In place of calculations or measurements, all entries below give a machine-learned model's estimate of what the named method would yield. Some random noise has been added.

Method: estimated r2SCAN+rVV10; property: relaxed separation work (lower of the values for leaving the impurity on the film or on the substrate); structure: the Hf(0001)/Hf-terminated aluminium diboride-structured HfB2(0001) stack with a sheet density of 6.7e14 Si atoms per cm² between the layers (remark: this method has passed no lab check, and failed one on pairs that react); value: about 3.9 J/m^2.
Based on estimated r²SCAN, the segregation energy (dopant energy at the best interface site minus that inside the semiconductor) for interstitial N at the Ag (fcc)/Si(110) interface (remark: an idealized interface) is estimated at -1.6 eV.
Within the estimated HSE06 approximation, the binding energy (positive if they attract) (between neutral defects) for a Mo<sub>Si</sub>-Bi<sub>Si</sub> pair in diamond cubic silicon (Fd-3m) takes the value about 1.9 eV.
Using estimated HSE06, we find that the E_bind (neutral defects, positive = bound) for the (B(i) + P(N)) complex in 2H-aluminium nitride is 1.4 eV.
For reference, the estimated HSE06 pair binding energy (positive means attraction) for neutral pair from neutral constituents for the Cd–S complex (Cd$_{Al}$–S$_{i}$) in alpha-aluminum(III) oxide (#167) is 1.9 eV.
The binding energy (positive if they attract) (between neutral defects) for the Hf-F pair (Hf_i–F_O) in anatase titanium(IV) oxide, according to estimated HSE06, is -0.7 eV.
Applied to ML WSe2 containing substitutional As on the Se site and the Na-on-W substitution as nearest neighbours, estimated HSE06 gives the pair binding strength (energy by which the neutral pair lies below its separate neutral constituents) as 0.5 eV.
Our estimated r2SCAN+rVV10 estimate of the impurity-modified work of separation for the In(101)/rock salt-structured NaF(001) interface with Mg at 3.5 atoms per nm² (remark: this method failed a lab check: a work of adhesion's change between two substrates) is 0.53 J/m^2.
Modelling the Ir(111)/wurtzite-structured GaN(10-10) interface with a sheet density of 1.2e15 Cl atoms per cm² (remark: not checked against measurements) with estimated r²SCAN, one finds that the relaxed separation work is 0.93 J/m^2.
If you need the interfacial work of separation (both surfaces relaxed, impurity retained by the one that binds it more strongly) for an overlayer of Ag(001) on Ta-terminated CuAl2-structured Ta2B(001) with Cl at 10.5 atoms per nm² at the buried interface (remark: not checked against measurements), estimated r²SCAN gives 0.19 J/m^2.
If you need the Eb (neutral pair from neutral constituents, positive means attraction) for a Re–N defect pair (Re_Si–N_i) in zinc-blende SiGe (F-43m, No. 216, ordered mixed crystal), estimated HSE06 gives 1.5 eV.
What does estimated r2SCAN+rVV10 give for the relaxed interfacial work of separation of a film of Co(0001) on zircon-structured ScPO4(100) with an amount of S equivalent to 2/3 ML at the interface (remark: this method failed a lab check: a work of adhesion's change between two substrates)? 0.5 J/m^2.
The value we adopt for the estimated r2SCAN+rVV10 relaxed work of separation of the interface between Cd(0001) and rock salt-structured CaO(110) containing Cl at an areal density of 9.7 nm^-2 (remark: this method failed a lab check: a work of adhesion's change between two substrates) is about 1.5 J/m^2.
For S on O's site next to Se on O's site in MgO (Fm-3m), estimated HSE06 gives the binding energy (positive if they attract) (between neutral defects) as -0.36 eV.
What does estimated r²SCAN give for the segregation energy (negative when the best interface site is more stable than a site inside the semiconductor) of substitutional Be at the buried interface of Nb3Au2-covered SiGe(110) (remark: an idealized interface)? about -1.50 eV.
